Estimates for ideal, clean interfaces

Calculations on Gd2BiO2 (101) on Fe3Si (111) with ML-r2SCAN+rVV10 yield a work of interfacial separation of 2.49 J/m^2.
With ML-r2SCAN+rVV10, we obtain for Im-3m Li(110) on Cmce FeSi2(110) (remark: this method failed a lab check: work of separation) a work of interfacial separation of 2.32 J/m^2.
With ML-r2SCAN+rVV10, we obtain for Fe (110)/Sn-terminated Ti2SnC (0001) (211 MAX structure) (remark: this method has passed no lab check, and failed one on pairs that react) a work of separation (WoS) of 3.39 J/m^2.
Calculations on Zr5Ge3 (10-10) on SrHfO3 (010) with ML-r2SCAN+rVV10 (remark: this method failed a lab check: work of separation) yield a work of interfacial separation of 1.87 J/m^2.
With ML-r2SCAN+rVV10, we obtain for hexagonal CdSe (10-10) on cubic GeTe (111) a work of interfacial separation of 0.66 J/m^2.
Calculations on ScPd3 (111) on ThRh3 (100) with ML-r2SCAN+rVV10 yield a work of interfacial separation of 3.54 J/m^2.
Calculations on Ba2MgWO6 (100) on CaGeN2 (001) with ML-r2SCAN+rVV10 yield a work of interfacial separation of 2.6 J/m^2.
With ML-r2SCAN+rVV10, we obtain for MoGe2 (101) on AgCd2GaS4 (110) (remark: this method failed a lab check: work of separation) a work of interfacial separation of 1.33 J/m^2.
With ML-r2SCAN+rVV10, we obtain for PaAs (100) on Fe3Si (100) a work of interfacial separation of 3.89 J/m^2.
With ML-r2SCAN+rVV10, we obtain for PrHg (110) on La2Hf2O7 (110) (remark: this method failed a lab check: work of separation) a work of interfacial separation of 1.02 J/m^2.
Calculations on OsP2 (101) on ZnGeAs2 (100) with ML-r2SCAN+rVV10 yield a work of interfacial separation of 1.75 J/m^2.
Calculations on Nb (110) on Ag2ZnSnS4 (001) with ML-r2SCAN+rVV10 (remark: this method failed a lab check: work of separation) yield a work of interfacial separation of 2.8 J/m^2.